Rough figures, taken from calculations and perturbed at random

Calculations on the Sn–S complex (Sn_Hf–S_O) in monoclinic HfO2 (P21/c) with approximate DFT-HSE06 (remark: the host may rearrange around S_O–Sn_Hf(+6); S_O–Sn_Hf(+6) may not be converged; a level of S_O–Sn_Hf may be missing) yield a (6+/4+) thermodynamic transition level above the valence band edge of 0.92 eV.